| compound | theory | remark | n-type barrier height [eV] |
|---|---|---|---|
| Ti$_{2}$Cu$_{3}$/Ga$_{2}$AsSb(001) contact | ML-r²SCAN with HSE06 band edges | this method failed a lab check | 0.03 |
| ScAs on SiGe(110) | ML-r²SCAN with HSE06 band edges | this method failed a lab check | 0.63 |